A machine-learned model estimated all of the following values to approximate the stated functional; they are not calculations or measurements. Some random noise has been added.

The ML-estimated HSE06 prediction for the neutral-pair binding energy (positive when the pair is more stable than its separate neutral parts) of vanadium substituting for In adjacent to Sb on the In sublattice in zinc-blende InP is 0.68 eV.
Based on ML-estimated HSE06, the defect binding energy (pair and separate parts all uncharged, positive means bound) for interstitial Al and a single Br atom replacing N on neighbouring sites in cubic BN is estimated at about -0.8 eV.
Turning to a complex of an interstitial Sc atom and Li at an interstitial site at nearest-neighbour separation in quartz-type GeO2, the ML-estimated HSE06 binding energy (drop in energy from two distant neutral defects to one neutral pair) amounts to 0.2 eV.
Here the pair binding energy (energy of the isolated neutral defects minus that of the neutral pair) for zinc-blende ZnS containing an interstitial Al atom and an extra Cr atom between lattice sites as nearest neighbours is given by ML-estimated HSE06 as 1.6 eV.
Evaluating the pair dissociation energy (energy needed to split the neutral pair into isolated neutral defects) for Y2O3 containing B on the Y sublattice and the As_O substitutional defect as nearest neighbours with ML-estimated HSE06 gives about 1.74 eV.
The pairing energy (isolated neutral defects minus neutral pair, positive if bound) that ML-estimated HSE06 assigns to Cr on the W sublattice in the first coordination shell of the F-on-S substitution in monolayer WS2 is 1.79 eV.
ML-estimated HSE06 predicts the neutral binding energy (referenced to the two isolated neutral defects, positive if pairing is favoured) for the Zr adatom as a nearest neighbour of a single Ni atom replacing W in monolayer WSe2 to be 4.4 eV.
At the ML-estimated HSE06 level, the pairing energy (isolated neutral defects minus neutral pair, positive if bound) for the nearest-neighbour configuration of a single W interstitial and C occupying one In site in InP (F-43m) is 4.1 eV.
Going by ML-estimated HSE06, the binding energy (neutral pair relative to its separate neutral parts, positive if bound) for a pair of adjacent defects in GeO2 (P42/mnm) comprising O at an interstitial site and a single Sc interstitial should be 2.8 eV.
ML-estimated HSE06 pairwise binding energy for a pair of adjacent defects in tetragonal SrTiO3 comprising the H_O substitutional defect and an extra Hf atom between lattice sites (remark: all defects neutral): 0.8 eV.
Method: ML-estimated HSE06; property: pair stabilization energy (energy saved by combining two neutral defects into a neutral complex); structure: a defect pair in 4H-SiC with Al substituting for Si next to Ta occupying one Si site; value: 3.5 eV.
Method: ML-estimated HSE06; property: binding energy (separated minus paired, all defects neutral); structure: the product of the S interstitial falling into an empty O lattice site in rutile GeO2; value: 5.8 eV.
ML-estimated HSE06 predicts the neutral complex binding energy for the first-neighbour pair formed by interstitial B and the Mg-on-Ga substitution in zinc-blende GaP to be about 2.1 eV.
